Q: What does ML-r2SCAN+U give for ordered Ba0.5Sr0.5FeF6 [#15]?
A: The electron effective mass m* is 10.6 m₀.

Q: What does ML-r2SCAN+U give for HfMg4Sc2Ti2O10 [#2]?
A: The electron effective mass m* is 1.27 m₀.

Task: estimate the ML-r2SCAN+rVV10 result for C13H11CoNO6 [#2].
Answer: electron effective mass m* 6.1 m₀

Q: What does ML-r2SCAN+rVV10 give for C3H4N4 [#14]?
A: The electron effective mass m* is 4.7 m₀.

Task: estimate the ML-r2SCAN+rVV10 result for C7H3N2O6Rb [#15].
Answer: electron effective mass m* 6.1 m₀

Task: estimate the ML-r²SCAN result for K2Ru(BaO4)2·6H2O [#14].
Answer: electron effective mass m* 25.0 m₀

Task: estimate the ML-r²SCAN result for Ba2Zr3VBO12 [#4].
Answer: electron effective mass m* 10.8 m₀

Task: estimate the ML-r²SCAN result for CaTiN2 [#33].
Answer: electron effective mass m* 1.31 m₀

Q: What does ML-r2SCAN+rVV10 give for diphosphorus trioxide [#86]?
A: The electron effective mass m* is 1.56 m₀.

Task: estimate the ML-r2SCAN+rVV10 result for C10H11ClO3 [#9].
Answer: electron effective mass m* 7.3 m₀

Q: What does ML-r2SCAN+U give for LiMnSbO3 [#174]?
A: The electron effective mass m* is 0.69 m₀.

Q: What does ML-r2SCAN+U+rVV10 give for C2H10SbTi2O4 [C2]?
A: The electron effective mass m* is 10.1 m₀.

Q: What does ML-r2SCAN+rVV10 give for Cs2PbBr3Cl3 [#225]?
A: The electron effective mass m* is 0.33 m₀.

Task: estimate the ML-HSE06+SOC result for Y5Si3N9 [Cmce].
Answer: electron effective mass m* 1.20 m₀

Q: What does ML-r²SCAN give for HBO2 [P212121]?
A: The electron effective mass m* is 0.57 m₀.

Task: estimate the ML-r²SCAN result for BaSrLiInO4 [#14].
Answer: electron effective mass m* 0.44 m₀

Task: estimate the ML-r2SCAN+U+rVV10 result for CsTlCoCl4 [P21/m].
Answer: electron effective mass m* 26.0 m₀

Q: What does ML-r2SCAN+rVV10 give for (H3O)4HfWF12 [C2/m]?
A: The electron effective mass m* is 26.4 m₀.

Q: What does ML-r²SCAN give for Li10PbSi2O10 [#12]?
A: The electron effective mass m* is 1.27 m₀.

Task: estimate the ML-r2SCAN+U result for Rb3V4O8(TeO3)2Cl [Pnnm].
Answer: electron effective mass m* 12.2 m₀

Task: estimate the ML-HSE06 with spin-orbit coupling where it matters, over all directions result for Ca3B2N4 [R-3m].
Answer: electron effective mass m* 0.50 m₀

Q: What does ML-r²SCAN give for Ba3AlTaO7 [#107]?
A: The electron effective mass m* is 0.67 m₀.

Q: What does ML-r2SCAN+U give for Cs15Sr5Ni10Cl18F27 [#14]?
A: The electron effective mass m* is 35 m₀.

Q: What does ML-r²SCAN give for InMoO4F [#14]?
A: The electron effective mass m* is 3.9 m₀.

Task: estimate the ML-r2SCAN+rVV10 result for C10F6CuN4MnS4 [#131].
Answer: electron effective mass m* 7.0 m₀

Task: estimate the ML-r2SCAN+rVV10 result for C12H12CuN2O2S [P-1].
Answer: electron effective mass m* 17.1 m₀

Q: What does ML-r²SCAN give for Bi11O16(VO4) [#1]?
A: The electron effective mass m* is 5.5 m₀.

Q: What does ML-r2SCAN+rVV10 give for Fr2TaTeCl5 [#107]?
A: The electron effective mass m* is 1.89 m₀.

Task: estimate the ML-r2SCAN+U result for Mn5Si3O12 [#88].
Answer: electron effective mass m* 17.8 m₀

Task: estimate the ML-r2SCAN+rVV10 result for Ba2CaO2Cl2 [C2/m].
Answer: electron effective mass m* 0.59 m₀

Q: What does ML-r2SCAN+U give for Mg2FeMo3O8 [#166]?
A: The electron effective mass m* is 15.1 m₀.

Task: estimate the ML-r2SCAN+U+rVV10 result for K2CrCl5 [#123].
Answer: electron effective mass m* 1.59 m₀